# Output of a DFT surrogate for known or invented materials

Q: What does ML-r2SCAN+rVV10 with HSE06 band edges give for a hydrogen interstitial defect in Cd3Te2S (Cc, monoclinic) (at the allowed chemical potentials that minimize its formation energy) (remark: further charges may be stable)?
A: The formation energy for EF in the middle of the band gap is 1.5 eV.

Q: What does ML-RPBE give for a GaTi3O6(100) slab (Pna21, orthorhombic)?
A: The DFT (RPBE) adsorption energy for N* is 0.0 eV.

Task: estimate the ML-DFT-PBEsol result for Ru16CP15 (Cm, monoclinic).
Answer: predicted band-gap energy 0.0 eV

Q: What does ML-DFT (r2SCAN) give for an YZr2Al2(210) slab (P4/mbm, tetragonal)?
A: The γ_surf is 1.7 J m⁻².

Task: estimate the ML-DFT (r2SCAN) result for the (011) surface of Na13Sn2 (P-1).
Answer: workfunction 2.6 eV

Task: estimate the ML-DFT (r2SCAN) result for BeGeAs2 (P-4m2, tetragonal) (temperature: 300).
Answer: average lattice thermal conductivity κL at 300 K without isotope scattering (Boltzmann transport equation, r2SCAN) 78 W/(m·K)

Q: What does ML-r2SCAN+rVV10 with HSE06 band edges give for P-421m BaS3(101) on F-43m GaAs(111)B, fit 3?
A: The hole barrier from BaS3 into GaAs is -1.2 eV.

Task: estimate the ML-DFT (r2SCAN) result for La5AuAl2 (Pbam, orthorhombic).
Answer: formation energy from the elements -0.4 eV per atom